Surrogate-model predictions

At the ML-predicted r²SCAN level, zinc-vacancy-assisted migration of zinc-site rhenium in zinc-blende ZnS (singly negative) shows a migration barrier of 1.97 eV.
According to surrogate HSE, hafnium incorporated on the molybdenum sublattice complexed with zinc incorporated on the molybdenum sublattice in 2H-molybdenum disulphide (remark: shallow levels aren't counted) has a transition level below conduction band (-2/-3) of 0.31 eV.
At the surrogate HSE level, a manganese interstitial defect complexed with a nitrogen interstitial defect in m-hafnia shows a binding energy (positive if they attract) (Mn_i(-1) + N_i(-3) → Mn_i–N_i(-4)) of -0.08 eV.
At the ML-predicted HSE level, Cl on O's site next to interstitial Ge in rutile GeO2 [P42/mnm] shows a binding energy (positive if they attract) (between neutral defects) of 0.28 eV.